Values estimated by a neural network for real and hypothetical materials (not simulated directly)

According to ML-r²SCAN+rVV10, TiWN4H2 (Pm) has a heat of formation of -0.79 eV atom⁻¹.
According to ML-DFT-r2SCAN, Y₄P₃Rh₂O₂F₄ (Cmmm) has a heat of formation of -2.95 eV atom⁻¹.